# Learned estimates of DFT results for possibly hypothetical materials

When amorphous La₀.₇₈Si₀.₂₂Ox is calculated with an ML model of a learned potential, the mass per unit volume is 5.54 g/cm³. When Zr(0001) on Sr-terminated SrHfO₃(101) is calculated with ML-r2SCAN+rVV10 with HSE06 band edges, the Schottky barrier to the conduction band is 1.34 eV. We ran ML-r2SCAN on amorphous Ge52Y48 oxynitride with 8% N (remark: a learned potential made the glass) and found that its estimated gap with tail states is 3.50 eV. When Rh₂MnSe₄ (C2/m) is calculated with ML-HSE06, the mh* is 0.86 m0.